Estimates, from a fitted model

Columns: ML-estimated C11 [gigapascals]; ML-estimated Debye θ [K]; ML-estimated thermal conductivity [W/(m K)]; ML-estimated enthalpy of formation ΔH_f [eV per atom]; ML-estimated bulk modulus [GPa]
Fe0.94Pt0.06 [Im-3m] is 214 416 48 -0.01 160
Al0.2Pt0.8 [Im-3m] is 331 265 21 -0.58 260
Ag1 Sb1 is 90 164 22 0.02 58
C3 Cs1 F5 I1 Ni1 is 32.1 167 1.3 -1.46 14
Ni2Sn4S is 141 254 19 -0.33 90
TaS (tantalum monosulfide) [Fm-3m] is 328 320 24 -0.81 190
Br1 Cl1 Sr1 is 62 213 1.1 -2.71 35
Ga2 Ge3 Mn3 O12 [Ia-3d] is 266 536 4.0 -2.12 160
Ag4 Be1 S3 is 80 182 0.44 -0.34 61
Dy1 P3 Sc2 is 196 443 10 -1.71 100
Eu3 F9 H3 La2 is 119 306 2.2 -3.36 62
Gd3 O8 Sr1 Ta1 is 219 394 1.2 -3.61 140
FeCrF6 is 66 414 4.0 -2.77 24
Pd3 Si1 is 245 320 10 -0.62 180
Cs1 Lu1 Se2 is 72 198 1.7 -1.93 41
Ga1 Mn1 V2 is 187 448 18 -0.28 140
Ga1 Na1 S2 is 77 265 3.5 -1.18 36
In0.95Sn0.05 is 51 124 37 -0.03 41
Nb0.85Zr0.15C is 603 771 35 -0.77 280
CeMn4Tl8 is 82 157 6.1 -0.03 51
Ba1 Cr2 La2 Se7 [I4/mmm] is 95 229 0.70 -1.62 59
Ba(HS)2 is 34.2 203 2.3 -1.14 21
Ba1 Ca1 F5 Li1 is 104 374 1.9 -3.95 61
C9 Co2 O12 is 36.5 290 4.6 -0.91 17
Cu2 O4 Ru1 is 251 377 4.6 -0.92 160
Er4 Mn3 Ni3 S24 W3 is 102 265 2.3 -1.07 58
Dy2 O7 Zr2 is 313 517 1.9 -3.83 170
As17 B5 Ga12 is 146 387 13 -0.27 90
Al0.85Ga0.15P [F-43m] is 136 508 25 -0.76 90
Nd4Ge3O12 is 200 410 2.5 -3.03 130
B2 Pt1 [P6/mmm] is 363 390 40 -0.02 270